Within ML-r²SCAN, orthorhombic Ga6O14Pb5(010) (Cmc2_1, orthorhombic) (from the bulk band edges) is found to have an ionization potential of 6.33 eV.
orthorhombic FeNb2O7(010) (Fdd2, orthorhombic) (from the bulk band edges) was studied in ML-HSE, where its ionization potential equals 8.35 eV.
Within ML-HSE, orthorhombic O2Pt(010) (Pbca, orthorhombic) (from the bulk band edges) is found to have an ionization potential of 8.37 eV.
The (11-20) surface of LiIrF6 (R-3) (from the bulk band edges) was studied in ML-HSE, where its ionization potential equals 9.53 eV.
The (100) surface of BSnF4 (P-1) (from the bulk band edges) was studied in ML-r²SCAN+U, where its ionization potential equals 6.49 eV.
melilite-type Be2GeLa2O7(201) (from the bulk band edges) was studied in ML-HSE, where its ionization potential equals 7.02 eV.
Within ML-HSE, the (101) surface of SeSb4S7 (P21/m) (from the bulk band edges) is found to have an ionization potential of 5.78 eV.
Within ML-r²SCAN+rVV10, tetragonal GeIn2Te(110) (I-42d, tetragonal) (from the bulk band edges) is found to have an ionization potential of 4.84 eV.
monoclinic F6Ge2Zn(010) (P2_1/c, monoclinic) (from the bulk band edges) was studied in ML-HSE, where its ionization potential equals 8.07 eV.
Within ML-HSE, the (111) surface of InAl3Sb4 (P-43m) (from the bulk band edges) is found to have an ionization potential of 5.01 eV.
monoclinic Cu3HfNaO6Sn(310) (C2, monoclinic) (from the bulk band edges) was studied in ML-r²SCAN, where its ionization potential equals 4.97 eV.
triclinic Hg3Mo3O4S8(1-11) (P-1, triclinic) (from the bulk band edges) was studied in ML-HSE, where its ionization potential equals 6.49 eV.